Estimated by a model fitted to DFT

P6/mmm LaCu₂ (10-11) deposited on P4/mmm MnPt (001) / ML-predicted r2SCAN+rVV10 / work of interfacial separation: 2.9 J m⁻²
Ccce AuSn₄ (001) deposited on I4/mmm In (110) / ML-predicted r2SCAN+rVV10 / work of interfacial separation: 1 J m⁻²
P4/mmm PdHg(101) on P63/mmc MnAs(10-10) / ML-predicted r2SCAN+rVV10 / work of interfacial separation: 1.51 J m⁻²
I-42m Cu₂HgSiTe₄ (001) deposited on P-4m2 CdZnTe₂ (112) [zincblende (110)] / ML-predicted r2SCAN+rVV10 / work of interfacial separation: 0.34 J m⁻²